Estimates, from a fitted model

For each compound: ML-estimated band gap E_g [eV]; ML-estimated melting temperature [K]; ML-estimated characteristic Debye temperature [kelvin]; ML-estimated formation energy [eV per atom]; ML-estimated compression modulus [GPa]
Cu₂LiPO₄ 3.22 1136 414 -1.84 90
Ba3Nb2O9 (P21/c) 3.85 1876 356 -3.12 90
Gd₀.₄Sc₁.₆Se₃ 1.07 1717 275 -1.92 66
Tm(AgTe)3 0.56 1204 156 -0.61 45
Li₀.₀₃Cu₀.₉₇AlBr₄ 4.35 566 155 -1.15 16
CaTe₆ReSr₁.₉Cd₀.₁ 0.45 1260 164 -0.99 38
Al₀.₄GeAs₀.₆ 1.16 1150 347 -0.24 69
NaFe₂BiS₅ 0.70 1086 241 -0.64 40
Ag₂FeGeSe₄ 1.26 960 190 -0.29 52
GaAgHg₂S₄ 1.38 1141 192 -0.41 57
MnC₀.₀₂SO₃.₉₈ 5.91 1120 453 -1.84 61
Ti₃In₄S₁₀ 0.69 1201 250 -1.05 41
Ba₅In₄Te₄Se₇ 1.84 1226 167 -1.44 33
BNi3As3.84P0.16O12 3.59 1279 439 -1.55 90
KMg2BBr2O3 6.69 1163 261 -2.53 29
ScBiSeCl₄ 2.16 820 179 -1.58 24
Zn₁.₇Co₀.₃Pt₃O₈ 2.06 1513 341 -0.96 160
CrCoO₂ 2.36 2138 512 -1.76 180
Ga0.68In0.32As0.2Sb0.8 0.49 929 250 -0.21 58
PrZnCuTe₃ 0.86 1288 195 -0.90 42
Sr₂MnGa₂S₆O 3.09 1327 277 -1.62 51
Zr₀.₉₇Gd₀.₀₃O₂ 5.50 2679 569 -3.82 180
Ir₂Al₃S₃ 1.37 1714 316 -0.93 120
TbCdH₄Br₃N₂ 3.70 788 192 -1.01 23